crystal	space group	theory	direct optical absorption onset E_onset at 10 μm⁻¹ [eV]
KCdBr2F	P21/m	ML-r2SCAN+rVV10 shifted to the HSE06 gap	5.31
SrCa₄P₈	C2/m	ML-r2SCAN+rVV10 shifted to the HSE06 gap	2.61
C₈H₁₂Br₂N₅ORe	P-1	ML-r2SCAN+rVV10 shifted to the HSE06 gap	3.72
KPt₂(AsO₄)₃	Immm	ML-r2SCAN shifted to the HSE06 gap	4.13
K2CaP2O6	C2/m	ML-r2SCAN shifted to the HSE06 gap	7.52
Al₄N₃As	P-43m	ML-r2SCAN+rVV10 shifted to the HSE06 gap	4.25
Na₂LaPuO₂S₂	P4mm	ML-r2SCAN shifted to the HSE06 gap	3.73
C4H4B2N20	P-1	ML-r2SCAN+rVV10 shifted to the HSE06 gap	3.30
LiCo₃O₆	C2/m	ML-r2SCAN shifted to the HSE06 gap	2.85
N₁₇H₁₆O₃	P2₁	ML-r2SCAN+rVV10 shifted to the HSE06 gap	4.01
Li₆GaCl₂F₇	Cmc2₁	ML-r2SCAN shifted to the HSE06 gap	7.92
Cs₃MnCl₇	P4/mbm	ML-r2SCAN+U+rVV10 shifted to the HSE06 gap	2.14
AgCeZrS₄	P2/m	ML-r2SCAN shifted to the HSE06 gap	2.98
C7H7F2Br	R3m	ML-r2SCAN+rVV10 shifted to the HSE06 gap	5.94
C₇H₄IrN₂O₆	Pna2₁	ML-r2SCAN+rVV10 shifted to the HSE06 gap	2.24
Tl₂Sr₂USe₆	C2/m	ML-r2SCAN+rVV10 shifted to the HSE06 gap	2.55
NaSr₂Cl₅	Cmcm	ML-r2SCAN+rVV10 shifted to the HSE06 gap	7.30
PuTiO₄	I4₁md	ML-r2SCAN shifted to the HSE06 gap	3.44
C₃H₇N₃O₄S	P2₁/c	ML-r2SCAN+rVV10 shifted to the HSE06 gap	6.56
K₇TaV₂Te₃O₁₇	P-1	ML-r2SCAN shifted to the HSE06 gap	4.71
Lu₁₆Zr₁₅SnO₅₆	Cm	ML-r2SCAN shifted to the HSE06 gap	6.30
SrCo₂(SbO₄)₂	R-3	ML-r2SCAN+U shifted to the HSE06 gap	4.67
C11H16N4O5	P21	ML-r2SCAN+rVV10 shifted to the HSE06 gap	4.44
Fr₃Cs₃Al₂H₁₂	P3	ML-r2SCAN shifted to the HSE06 gap	4.90
Na₂TlAs	P2₁/m	ML-r2SCAN+rVV10 shifted to the HSE06 gap	1.24
CsInCl2F2	P4/mmm	ML-r2SCAN+rVV10 shifted to the HSE06 gap	6.12
Sr₄PdO₆	R-3c	ML-r2SCAN shifted to the HSE06 gap	3.79
La2SrSe4	C2/m	ML-r2SCAN shifted to the HSE06 gap	3.30
Ag₄CuBr₅	Im-3	ML-r2SCAN+rVV10 shifted to the HSE06 gap	3.43
C₁₁H₁₁ClTa₂O₆S	P-1	ML-r2SCAN+rVV10 shifted to the HSE06 gap	3.93
Ag₂Ga₂Te₃S	C2	ML-r2SCAN+rVV10 shifted to the HSE06 gap	2.49
CsPoO₃Cl	P2₁/m	ML-r2SCAN shifted to the HSE06 gap	3.89